Surrogate-model predictions

Compound & Method & Remark & W$_{sep}$ [J m-2] \\
\hline
cobalt aluminate (110) (Fd-3m) with a Th$_{2}$N$_{2}$Te(103) (I4/mmm) overlayer & estimated r²SCAN+rVV10 & - & 1.58 \\
Ta$_{2}$Se$_{3}$(10-1) (P2$_{1}$/m) with a tantalum(110) (Im-3m) overlayer & estimated r²SCAN+rVV10 & - & 2.07 \\
platinum dioxide (010) (Pnnm) with a tin dioxide (110) (P4$_{2}$/mnm) overlayer & estimated r²SCAN+rVV10 & - & 1.98 \\
Mg$_{2}$PN$_{3}$(100) (Cmc2$_{1}$) with an iron platinum (101) (P4/mmm) overlayer & estimated r²SCAN+rVV10 & this method failed a lab check: work of separation & 1.29 \\
YIr$_{2}$(110) (Fd-3m) with a ditungsten boride (101) (I4/mcm) overlayer & estimated r²SCAN+rVV10 & - & 6.12 \\
V$_{6}$Si$_{5}$(010) (Ibam) with a NbIr(101) (P4/mmm) overlayer & estimated r²SCAN+rVV10 & - & 4.58 \\
magnesium aluminate (110) (Fd-3m) with a bismuth indate (100) (Pna2$_{1}$) overlayer & estimated r²SCAN+rVV10 & - & 2.59 \\
I-4 ZnGa2Te4(001) on F-43m CdS(110) & estimated r²SCAN+rVV10 & - & 0.51 \\
scandium(0001) on sodium fluoride (001) (rock salt structure) & estimated r²SCAN+rVV10 & this method failed a lab check: a work of adhesion's change between two substrates & 0.55 \\
Gd$_{3}$BiO$_{3}$(100) (C2/m) with a copper(100) (Fm-3m) overlayer & estimated r²SCAN+rVV10 & this method failed a lab check: work of separation & 1.52 \\
NiMnSb(111) (F-43m) with a HoTl(110) (Pm-3m) overlayer & estimated r²SCAN+rVV10 & - & 2.45 \\
magnesium fluoride (100) (P4$_{2}$/mnm) with an YNiSb(100) (F-43m) overlayer & estimated r²SCAN+rVV10 & - & 0.64 \\
platinum diselenide (0001) (P-3m1) with a NbAu$_{2}$(11-20) (P6/mmm) overlayer & estimated r²SCAN+rVV10 & - & 1.33 \\
Pmmn Cu3Al(100) on P63/mmc Mg(10-10) & estimated r²SCAN+rVV10 & - & 2.01 \\
indium monoselenide (0001) (P6$_{3}$/mmc) with a Ca$_{2}$Pt$_{3}$O$_{8}$(0001) (R-3m) overlayer & estimated r²SCAN+rVV10 & - & 0.44 \\
MgAl$_{2}$Se$_{4}$(0001) (R-3m) with a silver(III) oxide (010) (Fdd2) overlayer & estimated r²SCAN+rVV10 & - & 0.61 \\